Approximate values from a learned model for materials that may not exist

With ML-r2SCAN+rVV10 with HSE06 band edges, we obtain for hexagonal PdTe(0001)/monoclinic Ga4GeO8(20-1) (remark: this method failed a lab check) an electron injection barrier of -0.05 eV.
With ML-r2SCAN+rVV10 with HSE06 band edges, we obtain for MAX-phase Ti2GaN(0001)/orthorhombic Sr2SnS4(100) (remark: this method failed a lab check) an electron injection barrier of 0.91 eV.
With ML-r2SCAN+rVV10 with HSE06 band edges, we obtain for Fm-3m TiC(100) on Pnma BaSi2O5(100) (remark: this method failed a lab check) an electron injection barrier of 3.92 eV.
Calculations on cubic NbN(100)/cubic KHgF3(100) with ML-r2SCAN+rVV10 with HSE06 band edges (remark: this method failed a lab check) yield an electron injection barrier of -0.07 eV.